Estimated by a model fitted to DFT

We ran ML-HSE06 on a complex of Be at a Hf site and Sc on the Hf site in monoclinic HfO2 and found that its neutral complex dissociation energy is 1.09 eV. When Bi on Ge's site next to interstitial N in diamond-cubic Ge (Fd-3m) is calculated with ML-estimated HSE06 (remark: shallow levels aren't counted), the +1/0 level, VBM-referenced is 0.15 eV. When a pair made of the vanadium interstitial and the nitrogen interstitial in TeZn (F-43m) is calculated with estimated HSE06, the binding energy (positive if they attract) (between neutral defects) is 2.33 eV. When As on the N sublattice immediately neighbouring substitutional C on the N site in wurtzite AlN is calculated with ML-predicted HSE06, the energy gain upon As_N(+1) + C_N(+1) → As_N–C_N(+2) is 1.78 eV. When a Te atom occupying a C site paired with a Na_i interstitial in C (Fd-3m) is calculated with estimated HSE06, the binding energy (attraction positive) for Te_C(0) + Na_i(+1) + e⁻ → Te_C–Na_i(0) is 1.31 eV. When the Mn_Al-V_Al pair [-3] in Al2O3 (C2/m) (θ-phase) is calculated with ML-predicted r2SCAN, the migration energy is 2.55 eV. We ran ML-estimated hybrid DFT (HSE06) on vanadium at an interstitial site adjacent to a substitutional Si impurity at the Al site in rhombohedral LAO (R-3c) (remark: shallow levels aren't counted) and found that its charge-state transition level (+4/+3) referenced to the VBM is 2.2 eV. We ran surrogate HSE06 on B on In's site next to Cl on P's site in zinc-blende InP (remark: shallow levels aren't counted) and found that its +2/0 level below the conduction band minimum is 0.3 eV. When Se on Si's site next to interstitial Cu in diamond cubic Si is calculated with surrogate HSE06, the binding energy for Se_Si(+1) + Cu_i(+1) → Se_Si–Cu_i(+2) is -0.14 eV. When F migration by the vacancy mechanism in TiO2 (P42/mnm) (rutile, on O's site, paired with a vacancy of O, charge +3) is calculated with ML-r2SCAN, the energy barrier for diffusion (excluding formation) is 0.94 eV. When one Al atom in place of a host Zr atom as a nearest neighbour of As on the O sublattice in monoclinic ZrO2 is calculated with ML-estimated HSE06, the association energy for Al_Zr(-1) + As_O(+5) → Al_Zr–As_O(+4) is 3.49 eV. When a single Co interstitial directly beside F substituting for C in 4H-SiC is calculated with ML-predicted HSE06, the energy lowering upon pairing, F_C(0) + Co_i(0) → F_C–Co_i(0) is 2.41 eV. We ran ML-HSE06 on the H_i-O_i complex in zinc-blende ZnS (remark: shallow levels aren't counted) and found that its transition level above valence band (+1/-1) is 1.35 eV. We ran ML-estimated r2SCAN on Ga-site W with an adjacent Ga vacancy [-2] in Ga2O3 (C2/m) (β-phase) and found that its long-range migration barrier is 2.76 eV. We ran estimated HSE06 on one Se atom in place of a host O atom as a nearest neighbour of N occupying one O site in Hf0.5Zr0.5O2 in hafnia's polar orthorhombic form, with Hf and Zr in alternate (001) planes and found that its Fermi-level-dependent binding energy at mid-gap is 0.14 eV. We ran ML-HSE06 on Li on Ga's site next to Y on Ga's site in InGaZnO4 (P2/m) (an ordered alloy) and found that its binding energy (positive if they attract) (Li_Ga(0) + Y_Ga(0) → Li_Ga–Y_Ga(0)) is 0.46 eV. We ran ML-estimated HSE06 on the nearest-neighbour pair of the V_O defect and one Be atom in place of a host Si atom in alpha-quartz SiO2 (remark: shallow levels aren't counted) and found that its +2/+1 charge-state transition energy above the VBM is 0.39 eV. We ran ML-predicted HSE06 on C on N's site next to interstitial N in wurtzite GaN (remark: shallow levels aren't counted) and found that its location of ε(+3/+2) above the valence band edge is 0.4 eV.